Machine-learning estimates, not calculations

| Formula | Space group | Case | Functional | Remark | Result |
|---|---|---|---|---|---|
| monoclinic HfO2 | P21/c | Al on Hf's site next to a vacancy of Hf | ML-estimated DFT-HSE06 | shallow levels aren't counted | (-/3-) thermodynamic transition level above the valence band edge 2.05 eV |
| 2H-WSe2 | - | defect pair of a molybdenum substitutional on tungsten and a zinc substitutional on tungsten (Mo_W–Zn_W) | ML-estimated DFT-HSE06 | - | pairing energy ((Mo_W-Zn_W) (q = -1) from Mo_W (q = 0) + Zn_W (q = -1), positive = bound) 0.02 eV |
| zinc-blende ZnSe | F-43m | Ga on Zn's site next to Ti on Zn's site | ML-predicted DFT-HSE06 | shallow levels aren't counted | (2+/+) thermodynamic transition level above the valence band edge 1.23 eV |
| 4H-SiC | P63mc | Ga on C's site next to O on C's site | ML-DFT-HSE06 | shallow levels aren't counted | (+/0) thermodynamic transition level above the valence band edge 2.44 eV |
| Si | - | defect pair of a gold substitutional and a platinum substitutional (Au_Si–Pt_Si) | ML-DFT-HSE06 | - | pairing energy (Fermi level at the valence band maximum, positive = bound) 1.16 eV |
| GaN | - | defect pair of an yttrium substitutional on gallium and the sodium interstitial (Y_Ga–Na_i) | ML-predicted DFT-HSE06 | - | pairing energy (Fermi level at the valence band maximum, positive = bound) 0.12 eV |
| diamond (C) | - | defect pair of a boron substitutional and a silicon substitutional (B_C–Si_C) | ML-estimated DFT-HSE06 | - | pairing energy (Fermi level at the valence band maximum, positive = bound) 0.58 eV |
| MgO | Fm-3m | Be on Mg's site next to a vacancy of O | surrogate DFT-HSE06 | shallow levels aren't counted | (2+/+) thermodynamic transition level below the conduction band edge 3.51 eV |
| alpha-Al2O3 | R-3c | Sb on Al's site next to a vacancy of O | ML-DFT-HSE06 | - | pairing energy ((Sb_Al-V_O) (q = -1) from Sb_Al (q = -1) + V_O (q = 0), positive = bound) 2.65 eV |
| tetragonal SrTiO3 | I4/mcm, No. 140 | defect pair of a silver substitutional on strontium and a magnesium substitutional on strontium (Ag_Sr–Mg_Sr) | ML-DFT-HSE06 | - | pairing energy (Fermi level at the host's own trapped hole's level, positive = bound) 0.11 eV |
| cubic In2O3 | Ia-3, No. 206 | P_i migration, bixbyite, q=-1 | ML-estimated DFT-r2SCAN | - | migration barrier 1.68 eV |
| monoclinic Ga2O3 | - | defect pair of a lanthanum substitutional on gallium and a vacancy on the oxygen sublattice (La_Ga–V_O) | ML-DFT-HSE06 | - | pairing energy ((La_Ga-V_O) (q = +2) from La_Ga (q = 0) + V_O (q = +2), positive = bound) 0.8 eV |
| wurtzite AlN | P63mc | Re on Al's site next to Ti on Al's site | ML-estimated DFT-HSE06 | - | pairing energy (neutral pair from neutral constituents, positive = bound) 0.6 eV |
| A-La2O3 | - | defect pair of a fluorine substitutional on oxygen and a nickel substitutional on lanthanum (F_O–Ni_La) | ML-predicted DFT-HSE06 | shallow levels aren't counted | (2-/4-) thermodynamic transition level below the conduction band edge 0.13 eV |
| Al | - | migration of the K_Al–V_Al pair | estimated DFT-r2SCAN | - | migration barrier 1.4 eV |
| AlAs | - | defect pair of a chlorine substitutional on arsenic and a tantalum substitutional on aluminum (Cl_As–Ta_Al) | surrogate DFT-HSE06 | - | pairing energy (neutral pair from neutral constituents, positive = bound) 0.91 eV |
| cubic Y2O3 | - | defect pair of a magnesium substitutional on yttrium and a magnesium substitutional on yttrium (Mg_Y–Mg_Y) | estimated DFT-HSE06 | shallow levels aren't counted | (+/0) thermodynamic transition level above the valence band edge 0.84 eV |
| tetragonal rutile SnO2 | - | defect pair of a gallium substitutional on tin and a magnesium substitutional on tin (Ga_Sn–Mg_Sn) | ML-estimated DFT-HSE06 | shallow levels aren't counted | (0/-) thermodynamic transition level above the valence band edge 1.02 eV |
| monoclinic InGaZnO4 | P2/m, No. 10 | defect pair of a lanthanum substitutional on gallium and a scandium substitutional on zinc (La_Ga–Sc_Zn), ordered alloy | estimated DFT-HSE06 | shallow levels aren't counted | (2+/+) thermodynamic transition level above the valence band edge 0.07 eV |
| diamond-cubic Ge | Fd-3m | S on Ge's site next to interstitial O | ML-predicted DFT-HSE06 | - | pairing energy ((S_Ge-O_i) (q = +2) from S_Ge (q = +2) + O_i (q = 0), positive = bound) 0.46 eV |
| hafnon (HfSiO4) | - | defect pair of a phosphorus substitutional on silicon and a zirconium substitutional on hafnium (P_Si–Zr_Hf) | estimated DFT-HSE06 | - | pairing energy ((P_Si-Zr_Hf) (q = +1) from P_Si (q = +1) + Zr_Hf (q = 0), positive = bound) 0.04 eV |
| alpha-quartz GeO2 | - | defect pair of a tungsten substitutional on germanium and an yttrium substitutional on germanium (W_Ge–Y_Ge) | estimated DFT-HSE06 | - | pairing energy ((W_Ge-Y_Ge) (q = 0) from W_Ge (q = +1) + Y_Ge (q = -1), positive = bound) 1.18 eV |
| ZnO | - | Te_i migration, q=+6 | estimated DFT-HSE06 | - | migration barrier 2.46 eV |
| alpha-quartz SiO2 | - | defect pair of a magnesium substitutional on silicon and the nitrogen interstitial (Mg_Si–N_i) | ML-predicted DFT-HSE06 | - | pairing energy ((Mg_Si-N_i) (q = -2) from Mg_Si (q = -2) + N_i (q = 0), positive = bound) 0.44 eV |